Surrogate-model predictions

We ran surrogate r²SCAN+rVV10 on Cmcm ScGe (010) covered by P-6m2 NbN (10-11) and found that its work of separation is 2.61 J/m². When P-3m1 MgAl2C2 (10-11) covered by Fm-3m Co (111) is calculated with surrogate r²SCAN+rVV10 (remark: this method failed a lab check: work of separation), the work of separation is 1.64 J/m². We ran surrogate r²SCAN+rVV10 on Cmc2_1 BaMgF4 (010) covered by C2/m Ga2O3 (100) and found that its work of separation is 0.7 J/m². We ran surrogate r²SCAN+rVV10 on Pm-3m Fe4N (111) covered by Fm-3m Al (111) and found that its work of separation is 4.23 J/m².